A fitted model's guesses for materials that may not exist.

Calculations on Ni2In8Mg3Y2Ca2 in Pm, No. 6 with ML-DFT-r2SCAN yield a predicted E_gap of 0.00 eV.
With ML-r2SCAN+rVV10, we obtain for TmCsTe2 in R-3m, No. 166 (remark: without LO-TO splitting) a top zone-centre optical mode of 150 1/cm.